Q: What does ML-r²SCAN+rVV10 give for glassy 56.1BaO-22.3Ga2O3-21.6In2O3 (mol%) (remark: a learned potential made the glass)?
A: The Young's modulus is 61 GPa.

Task: estimate the ML-r²SCAN+rVV10 result for glassy 30.7Al2O3-43.1HfO2-26.1ZrO2 (mol%) (remark: a learned potential made the glass).
Answer: Young's modulus 150 GPa

Q: What does ML-r²SCAN+rVV10 give for glassy Ge25P16Se59 (remark: a learned potential made the glass)?
A: The Young's modulus is 18 GPa.

Task: estimate the ML-r²SCAN result for melt-quenched amorphous Fe56Zr10Si15B19 (remark: a learned potential made the glass; the modulus is about 15% above a fully relaxed glass's).
Answer: Young's modulus 167 GPa

Task: estimate the ML-r²SCAN+rVV10 result for glassy B0.55Si0.45O0.774N0.634 (remark: a learned potential made the glass).
Answer: Young's modulus 93 GPa

Task: estimate the ML-r²SCAN+rVV10 result for glassy 46.6Ga2O3-25.9Al2O3-27.6SiO2 (mol%) (remark: a learned potential made the glass).
Answer: Young's modulus 112 GPa

Q: What does ML-r²SCAN+rVV10 give for amorphous W74Hf26 oxide (remark: a learned potential made the glass)?
A: The Young's modulus is 45 GPa.

Q: What does ML-r²SCAN+rVV10 give for glassy Bi26Ge30As7Se37 (remark: a learned potential made the glass)?
A: The Young's modulus is 29 GPa.